Values estimated by a neural network for real and hypothetical materials (not first-principles results)

Calculations on Ca3Gd2ErAs3O3 [Fmm2] with ML-r2SCAN+rVV10 (remark: 4f moments left out) yield a net moment of 0.001 μB/atom.
Calculations on FrK3Sc4Te8 [R-3] with ML-r2SCANh yield a net moment of 0.000 μB/atom.
With ML-r2SCAN+rVV10, we obtain for BaPtCuBi2 [P21/m] a net moment of 0.000 μB/atom.
With ML-r²SCAN, we obtain for GaPa4Se3 [Pm-3m] a net moment of 0.001 μB/atom.
With ML-r²SCAN, we obtain for Cd2Sn3BPb3 [P3m1] a net moment of 0.000 μB/atom.
With ML-LDA, we obtain for Mg2In3SiPd4 [P-4m2] a net moment of 0.000 μB/atom.
With ML-r²SCAN, we obtain for Ca5PdIn4 [R3m] a net moment of 0.001 μB/atom.
With ML-r2SCAN+U, we obtain for MgAgV(PO4)2F2 [P1] a net moment of 0.000 μB/atom.
With ML-r2SCAN+U, we obtain for CaAlW3S3O17 [P-1] a net moment of 0.010 μB/atom.
Calculations on Sr3Bi2Ti3O12 [P21/m] with ML-HSE06 yield a net moment of 0.000 μB/atom.
Calculations on Y16Sc18Ga2GeRh3 [Pmmm] with ML-r²SCAN yield a net moment of 0.004 μB/atom.
Calculations on Y8InGa7N16 [R3m] with ML-r²SCAN yield a net moment of 0.000 μB/atom.